# Output of a DFT surrogate for real and hypothetical materials (not calculations)

According to ML-r2SCAN, Pd1 Pt1 Ru1 V1 in I4̄m2 has a free-carrier plasma frequency of 4.71 eV. According to ML-r2SCAN, Cr2As3 in C2/m has a free-carrier plasma frequency of 2.13 eV. At the ML-r2SCAN level, Cr3 Ga10 Ir9 La4 Ni6 in I4mm shows a free-carrier plasma frequency of 1.93 eV. According to ML-r2SCAN, Co1 Ge1 Si2 Sr2 in Fmmm has a plasma energy ħω_p (r2SCAN) of 2.33 eV.